Estimates, from a fitted model

For each compound: ML-estimated fundamental gap [electronvolts]; ML-estimated formation energy [eV/atom]
CoSi$_{2.7}$W$_{0.3}$P$_{3}$ 1.15 -0.42
cesium gallium selenide Cs$_{2}$Ga$_{2}$Se$_{7}$ 2.12 -0.9
CsHfWO6 3.60 -2.8
Rb2SnBr4.96I1.04 2.20 -1.3
sodium indium telluride NaIn$_{3}$Te$_{5}$ 1.39 -0.53
InAsS4 2.75 -0.35
CdSi2HgP4 2.02 -0.23
Al$_{0.8}$B$_{0.2}$N 5.91 -1.5
tantalum copper gold sulfide TaCu$_{2.85}$Au$_{0.15}$S$_{4}$ 2.73 -0.70
Ce$_{3}$FeAsO$_{7}$ 2.13 -3.0
SrMn$_{0.99}$Sb$_{0.01}$O$_{3}$ 2.47 -2.6
V$_{0.02}$BN$_{0.98}$ 4.24 -1.3
calcium magnesium antimonide Ca$_{7}$Mg$_{2}$Sb$_{6}$ 1.21 -1.0
CaSbIO$_{2}$ 3.28 -2.0
K$_{2}$V$_{2}$S$_{3}$O$_{12}$ 2.38 -2.0
K2Re0.5Mn0.5H9 4.29 -0.18
Ga0.4In0.6N 1.61 -0.32
DyIrS2O 1.16 -1.7
TiYS$_{0.04}$O$_{2.96}$ 1.31 -3.6
Ge$_{0.69}$Pt$_{0.31}$O$_{2}$ 2.62 -1.5
cesium copper tin sulfide Cs$_{2}$Cu$_{2}$SnS$_{4}$ 2.33 -0.9
Cu8SnS6 1.24 -0.31
praseodymium gadolinium oxide PrGdO$_{3}$ 5.19 -3.8
B0.8Ni0.2CuO2 2.66 -1.7
Ca$_{2}$La$_{3}$Sb$_{3}$O$_{14}$ (R-3m, No. 166) 4.34 -2.9
Na$_{2}$Cd(SnTe$_{3}$)$_{2}$ 1.14 -0.48
ClOSc$_{0.05}$Yb$_{0.95}$ 5.05 -3.3
Rb$_{2}$B$_{2}$O$_{7}$ 4.90 -1.6
Ho$_{2}$HfS$_{4.85}$Se$_{0.15}$ 1.61 -2.1
Cs$_{8}$SiSb$_{4}$ (Fd-3m, No. 227) 0.97 -0.55
indium gallium selenide InGaSe$_{3}$ 2.12 -0.73
SrTe$_{0.1}$O$_{0.9}$ 4.08 -2.9